Surrogate-model predictions

With ML-predicted HSE, we obtain for migration of the B interstitial in orthorhombic disilicon dinitride oxide (space group Cmc2<sub>1</sub>, No. 36) (1+ charge state) a migration barrier of 1.55 eV.

With ML-r²SCAN, we obtain for Ga migration by the vacancy mechanism in ZrN (space group Fm-3m) (rock-salt, on N's site, paired with a vacancy of N) a migration barrier of 3.98 eV.

Calculations on migration of the Co interstitial in diamond-cubic germanium (space group Fd-3m, No. 227) (3+ charge state) with ML-HSE yield a migration barrier of 0.8 eV.

With ML-predicted r²SCAN, we obtain for vacancy-assisted diffusion of substitutional Hf on Pt sites in fcc platinum (space group Fm-3m, No. 225) a migration barrier of 1.46 eV.

Calculations on vacancy-assisted diffusion of substitutional Ga on Au sites in fcc gold (space group Fm-3m, No. 225) with ML-predicted r²SCAN yield a migration barrier of 0.41 eV.

Calculations on migration of the Si interstitial in ordered zinc-blende GaInAs<sub>2</sub> (space group P-4m2, No. 115) (4+ charge state) with ML-predicted HSE yield a migration barrier of 1.59 eV.

With ML-estimated r²SCAN, we obtain for migration of the Se interstitial in polar orthorhombic hafnium(IV) oxide (space group Pca2<sub>1</sub>, No. 29) (2+ charge state) a migration barrier of 1.45 eV.

With ML-HSE, we obtain for migration of the P interstitial in rutile titanium(IV) oxide (space group P4<sub>2</sub>/mnm, No. 136) (1+ charge state) a migration barrier of 0.96 eV.

With ML-estimated r²SCAN, we obtain for migration of the Cr interstitial in rhombohedral lanthanum aluminium oxide (space group R-3c, No. 167) (neutral charge state) a migration barrier of 1.26 eV.

Calculations on vacancy-assisted diffusion of substitutional O on Si sites in orthorhombic nickel monosilicide (space group Pnma, No. 62) with surrogate r²SCAN yield a migration barrier of 1.7 eV.

Calculations on migration of the Mo interstitial in tetragonal zirconium(IV) oxide (space group P4<sub>2</sub>/nmc, No. 137) (2+ charge state) with ML-estimated r²SCAN yield a migration barrier of 2.2 eV.

Calculations on migration of the Pt interstitial in hexagonal lanthanum sesquioxide (space group P-3m1, No. 164) (1+ charge state) with estimated r²SCAN yield a migration barrier of 1.19 eV.

With estimated r²SCAN, we obtain for vacancy-assisted diffusion of substitutional N on S sites in zinc-blende ZnS (space group F-43m, No. 216) (1+ charge state) a migration barrier of 1.92 eV.

With ML-estimated HSE, we obtain for Hf migration by the interstitial mechanism in Si3N4 (space group P63/m) (β-phase, charge +4) a migration barrier of 0.83 eV.

With ML-predicted HSE, we obtain for migration of the W interstitial in garnet Y<sub>3</sub>Al<sub>5</sub>O<sub>12</sub> (space group Ia-3d, No. 230) (2+ charge state) a migration barrier of 1.38 eV.

Calculations on migration of the Cu interstitial in orthorhombic yttrium(III) fluoride (space group Pnma, No. 62) (neutral charge state) with ML-HSE yield a migration barrier of 0.72 eV.

With surrogate r²SCAN, we obtain for Be migration by the interstitial mechanism in ZnTe (space group F-43m) (zinc-blende, charge +2) a migration barrier of 0.51 eV.

With ML-HSE, we obtain for migration of the Pd interstitial in bulk 2H-tungsten(IV) selenide (space group P6<sub>3</sub>/mmc, No. 194) (neutral charge state) a migration barrier of 1.05 eV.

Calculations on vacancy-assisted diffusion of substitutional Ti on Si sites in 4H-carborundum (space group P6<sub>3</sub>mc, No. 186) (4- charge state) with ML-estimated r²SCAN yield a migration barrier of 3.56 eV.

Calculations on N migration by the interstitial mechanism in Cu2O (space group Pn-3m) (cuprite, charge +3) with ML-estimated HSE yield a migration barrier of 1.13 eV.

With ML-predicted r²SCAN, we obtain for migration of the Au interstitial in fluorite-type calcium difluoride (space group Fm-3m, No. 225) (2+ charge state) a migration barrier of 1.95 eV.

Calculations on migration of the Be interstitial in tetragonal tin(II) oxide (space group P4/nmm, No. 129) (2+ charge state) with ML-predicted r²SCAN yield a migration barrier of 0.74 eV.

With ML-r²SCAN, we obtain for migration of the vanadium interstitial in zinc-blende gallium monoarsenide (space group F-43m, No. 216) (neutral charge state) a migration barrier of 1.14 eV.

Calculations on migration of the B interstitial in rock-salt magnesium monoxide (space group Fm-3m, No. 225) (1+ charge state) with ML-HSE yield a migration barrier of 1.73 eV.